LuBe<sub>3</sub>Hf<sub>3</sub>F<sub>21</sub> in Cmc2<sub>1</sub>, orthorhombic | ML-PBE0 | high-frequency relative permittivity 2.0